Crystal, Symmetry, System, Method, Remark, Result
Sr2ScAlS5, "Cmc2_1, No. 36", -, ML-r2SCAN+rVV10, -, conduction-band effective mass 0.69 m₀
YVO4 (yttrium vanadate), "P2_1/c, No. 14", -, ML-r2SCAN, -, mean κ_lat at 300 K with no phonon–isotope scattering (r2SCAN phonon BTE) 2.48 W/(m·K)
CaMgZnO3, Pn-3m, -, ML-r2SCAN, -, bulk elastic modulus 132 GPa
P63/mmc WS2(0001) on F-43m GaN(110), -, -, ML-r2SCAN+rVV10 with HSE06 band edges, -, hole barrier from WS2 into GaN 1.02 eV
La3Y3Sn26Ir8, "Pm-3n, No. 223", -, ML-r2SCAN, -, bare plasma frequency ω_pl 2.16 eV
Pt5Cu2, "C2/m, No. 12", (1 1 1)-oriented surface, ML-r2SCAN, -, γ_surf 1.77 J m⁻²
ZrAl3/diamond(111) Schottky contact, -, -, ML-r2SCAN with HSE06 band edges, this method failed a lab check, Φ_Bn 4.19 eV
a-Ca75H14N11 (2.151 g/cm3), -, -, ML-r2SCAN+rVV10, a learned potential made the glass, per-atom formation energy -0.30 eV/atom